# Neural-network predictions

With ML-r2SCAN with HSE06 band edges, we obtain for N on Se's site in Cu2MgSnSe4 [I-4] (remark: further charges may be stable) a (−/0) level relative to the valence band maximum of 0.1 eV.
With ML-DD-RSH-CAM, we obtain for a vanadium dopant on a Ti site in TiSiO4 [F-43m, no. 216] (remark: further charges may be stable) a (−/0) level relative to the valence band maximum of 5.7 eV.